{"compound": "Y3NaCs2F12", "space_group": "R-3m, #166", "system": "F vacancy defect", "method": "ML-r²SCAN with HSE06 band edges", "remark": "further charges may be stable", "transition level above valence band (0/-1) [eV]": 8.22}
{"compound": "WRa2S5", "space_group": "I4mm, #107", "method": "ML-r²SCAN+rVV10", "hole mass [m_e]": 1.02}
{"compound": "PWSiOx glass (P:W:Si = 72:21:7)", "method": "ML-r²SCAN", "remark": "a learned potential made the glass", "static dielectric constant": 6.77}
{"compound": "CdCa8As3S6", "space_group": "P213, #198", "method": "ML-r²SCAN", "hole mass [m_e]": 3.9}
{"compound": "(100) Zn3Al2S6 surface", "space_group": "P-1, #2", "system": "from the bulk band edges", "method": "ML-HSE", "ionization energy [eV]": 7.13}
{"compound": "(01-18) Y3P2 surface", "space_group": "R-3m, #166", "method": "ML-r²SCAN+rVV10", "surface energy [J/m²]": 1.01}
{"compound": "(201) Cu5Co3 surface", "space_group": "P4/nmm, #129", "method": "ML-RPBE", "adsorption energy of H by RPBE [eV]": -0.31}
{"compound": "(1-10) Rh4NiCr3 surface", "space_group": "P1, #1", "method": "ML-r²SCAN", "adsorption energy of H by r2SCAN [eV]": -0.81}
{"compound": "amorphous Co71Cu10Nb14B5", "method": "ML-r²SCAN", "remark": "a learned potential made the glass", "density [g/cm³]": 8.78}
{"compound": "(110) Ga3Ti surface", "space_group": "P4/nmm, #129", "method": "an ML model of the study of adsorption in HSE06 (starting from r²SCAN's structures)", "adsorption energy of H by HSE06 [eV]": -0.31}
{"compound": "Li3Pt4H12", "space_group": "Imm2", "method": "ML-r²SCAN", "plasma frequency [eV]": 4.64}
{"compound": "film of cubic MgS(100) on tetragonal Sr2ZnN2(001), coincidence cell 2", "method": "ML-r²SCAN+rVV10", "remark": "this method failed a lab check", "work of separation [J/m²]": 0.71}
{"compound": "P-43m Cu3TaSe4(110) on I4/mmm Ba2ZrO4(001)", "method": "ML-r²SCAN+rVV10 with HSE06 band edges", "valence offset (film less substrate) [eV]": 0.98}
{"compound": "I-4 Zr3Te(110) on P21/c La2SiO5(100)", "method": "ML-r²SCAN+rVV10 with HSE06 band edges", "remark": "this method failed a lab check", "electron barrier [eV]": 1.46}
{"compound": "Sn-Zn-In-O glass (cation ratio Sn:Zn:In = 45:44:11)", "method": "ML-r²SCAN", "remark": "a learned potential made the glass", "static dielectric constant": 14.8}
{"compound": "(111) Al2PdRu surface", "space_group": "P4/mmm, #123", "method": "ML-r²SCAN", "surface energy [J/m²]": 2.03}